Rough figures, taken from calculations and perturbed at random

We ran approximate r2SCAN on interstitial W diffusion in aluminium arsenide (neutral) (remark: At the highest saddle the closed shell isn't the lowest electronic state; If the spin changes on the way, to 2 unpaired electrons, the barrier in r2SCAN could be as low as 2.65 eV) and found that its migration barrier (in all three dimensions) is 2.75 eV.
We ran approximate HSE06 on a Mg_Ga-As_N pair in gallium(III) nitride (remark: As_N–Mg_Ga(+3) has rearranged away from the named sites; As_N–Mg_Ga can rearrange into a lower defect) and found that its binding energy (positive if they attract) (Fermi level at the valence band's top) is 1.75 eV.
We ran approximate HSE06 on C on B's site next to C on B's site in BN [F-43m] and found that its binding energy (positive if they attract) (Fermi level at the valence band's top) is -0.72 eV.
When a Si_Ge-C_Ge pair in germanium is calculated with approximate HSE06, the binding energy (positive if they attract) (Fermi level at the conduction band's bottom) is 0.12 eV.
When Ga on Al's site next to Ge on Al's site in α-Al2O3 [R-3c] is calculated with approximate HSE06, the transition level above valence band (+1/-1) is 5.11 eV.
When a V_C-B_C pair in carbon [Fd-3m] is calculated with approximate HSE06, the binding energy (positive if they attract) (Fermi level at the valence band's top) is 3.18 eV.
We ran approximate HSE06 on a Ti_Al-Ge_Al pair in aluminium nitride and found that its transition level above valence band (+1/-1) is 3.84 eV.
When a Zr_In-N_O pair in bixbyite indium sesquioxide is calculated with approximate HSE06, the transition level below conduction band (+2/0) is 0.89 eV.